Estimated by a model fitted to DFT

the Ti₅Si₄(001)/LaSb(100) interface was studied in surrogate r²SCAN+rVV10, where its work of separation equals 1.82 J/m². Within surrogate r²SCAN+rVV10, the CoAl(110)/Ta-terminated TaN(101̄2) (tungsten carbide structure) interface (remark: this method has passed no lab check, and failed one on pairs that react) is found to have a work of separation of 3.72 J/m². the Ti₂GaN(0001)/HfW₂(111) interface was studied in surrogate r²SCAN+rVV10, where its work of separation equals 5.95 J/m². the V(110)/RuB₂(110) (ruthenium diboride type) interface was studied in surrogate r²SCAN+rVV10 (remark: this method has passed no lab check, and failed one on pairs that react), where its work of separation equals 5.43 J/m².